Estimates for ideal, clean interfaces

Q: What does ML-estimated r2SCAN+rVV10 give for hexagonal Mg(10-11) deposited on 413 MAX phase AlTi4N3(0001)?
A: The work of separation is 2.8 J m-2.

Task: estimate the ML-estimated r2SCAN+rVV10 result for cubic TiRu(110) deposited on orthorhombic Pd3Te2(010).
Answer: work of separation 3.1 J m-2

Q: What does ML-estimated r2SCAN+rVV10 give for Fm-3m Al(110) on C2/m Sb2AsS2(20-1) (remark: this method failed a lab check: work of separation)?
A: The work of separation is 0.7 J m-2.

Task: estimate the ML-estimated r2SCAN+rVV10 result for tetragonal BiOCl(001) deposited on hexagonal WS2(0001).
Answer: work of separation 0.3 J m-2

Q: What does ML-estimated r2SCAN+rVV10 give for orthorhombic Ca2Sn(100) deposited on orthorhombic Pb3O4(100)?
A: The work of separation is 2.3 J m-2.

Q: What does ML-estimated r2SCAN+rVV10 give for Pm-3m ErMg(100) on P-4m2 Si3Ge(110) [diamond structure (100)] (remark: this method failed a lab check: work of separation)?
A: The work of separation is 3.5 J m-2.

Q: What does ML-estimated r2SCAN+rVV10 give for cubic CoSi(100) deposited on sodalite-type Ca4Al6O13(100) (remark: this method failed a lab check: work of separation)?
A: The work of separation is 1 J m-2.

Task: estimate the ML-estimated r2SCAN+rVV10 result for tetragonal ZnSnAs2(101) deposited on cubic InAs(110).
Answer: work of separation 0.8 J m-2

Task: estimate the ML-estimated r2SCAN+rVV10 result for orthorhombic PtGe(011) deposited on hexagonal Re(10-10).
Answer: work of separation 3.3 J m-2

Q: What does ML-estimated r2SCAN+rVV10 give for Im-3m Cs(110) on P-3m1 MgCl2(0001) (remark: this method failed a lab check: work of separation)?
A: The work of separation is 0.3 J m-2.

Q: What does ML-estimated r2SCAN+rVV10 give for hexagonal InGaO3(11-20) deposited on sulvanite-type Cu3TaTe4(100)?
A: The work of separation is 0.8 J m-2.

Task: estimate the ML-estimated r2SCAN+rVV10 result for hexagonal PdTe(10-10) deposited on TiSi2(001) [Cmcm].
Answer: work of separation 1.7 J m-2

Task: estimate the ML-estimated r2SCAN+rVV10 result for the HfO2(110) (polar orthorhombic hafnia structure)/CuAu(101) interface (remark: this method failed a lab check: a work of adhesion's change between two substrates).
Answer: work of separation 1.2 J m-2

Q: What does ML-estimated r2SCAN+rVV10 give for trigonal Co2AlSi2(01-11) deposited on orthorhombic perovskite KNbO3(100) (remark: this method failed a lab check: work of separation)?
A: The work of separation is 0.5 J m-2.

Q: What does ML-estimated r2SCAN+rVV10 give for α-Al(100) deposited on cubic YZn(110)?
A: The work of separation is 2.3 J m-2.

Q: What does ML-estimated r2SCAN+rVV10 give for cubic SrO(100) deposited on t-ZrO2(001)?
A: The work of separation is 0.9 J m-2.

Q: What does ML-estimated r2SCAN+rVV10 give for hexagonal Pt2B(0001) deposited on monoclinic Zn2V2O7(111) (remark: this method failed a lab check: work of separation)?
A: The work of separation is 1.3 J m-2.

Q: What does ML-estimated r2SCAN+rVV10 give for tetragonal CuAu(110) deposited on orthorhombic AgCuS(100) (remark: this method failed a lab check: work of separation)?
A: The work of separation is 1.4 J m-2.

Task: estimate the ML-estimated r2SCAN+rVV10 result for Pnma Ca2Ge(011) on R-3m RbTmO2(10-14).
Answer: work of separation 1 J m-2

Task: estimate the ML-estimated r2SCAN+rVV10 result for Fm-3m Al(100) on Fm-3m NiSi2(111).
Answer: work of separation 1.7 J m-2

Q: What does ML-estimated r2SCAN+rVV10 give for orthorhombic CaAg(001) deposited on α-Al(100)?
A: The work of separation is 1.9 J m-2.

Task: estimate the ML-estimated r2SCAN+rVV10 result for Fd-3m TiW(100) [bcc (100)] on P-3m1 ZrS2(0001) (remark: this method failed a lab check: work of separation).
Answer: work of separation 2.4 J m-2

Task: estimate the ML-estimated r2SCAN+rVV10 result for α-Ga(111) deposited on cubic LaMg(100).
Answer: work of separation 2.7 J m-2

Task: estimate the ML-estimated r2SCAN+rVV10 result for face-centered cubic Pt(111) deposited on cubic FeNi3(100).
Answer: work of separation 5.4 J m-2